crystal & symmetry & system & theory & remark & result \\
\hline
KZnBe$_{3}$F$_{9}$ & P2$_{1}$/m, #11 & - & ML-r²SCAN & - & electronic contribution to the dielectric constant from r2SCAN 1.88 \\
GaNbO$_{4}$ (gallium niobate) & I4$_{1}$md, #109 & - & ML-r²SCAN & - & G-modulus 99 GPa \\
Ba$_{2}$ZnPo$_{2}$F$_{2}$ & P$\bar{4}$m2, #115 & - & ML-r2SCAN and r2SCAN+rVV10 & - & electronic dielectric constant 6.25 \\
a-Se-Ge-Si-As (14 at.% Ge, 13 at.% Si and 8 at.% As, balance Se) & - & - & ML-HSE & a learned potential made the glass & predicted E$_{g}$ excluding tail states 2.47 eV \\
Mg$_{3}$Ti$_{9}$In$_{5}$Rh$_{3}$ & R3m, #160 & - & ML-r²SCAN & - & formation energy per atom -0.39 eV per atom \\
WS2 & R3m & S on W's site & ML-HSE & further charges may be stable & (−/0) acceptor level above the valence band 0.79 eV \\
amorphous Si70Mg21La9 oxynitride with 22% N & - & - & ML-r²SCAN & a learned potential made the glass & energy of formation -2.54 eV per atom \\
trigonal Pr$_{2}$O$_{3}$(0001)/hexagonal MoTe$_{2}$(0001) heterojunction & - & - & ML-r2SCAN+rVV10 with HSE06 band edges & 4f levels left out & ΔE$_{v}$ (Pr$_{2}$O$_{3}$ relative to MoTe$_{2}$) -1.48 eV \\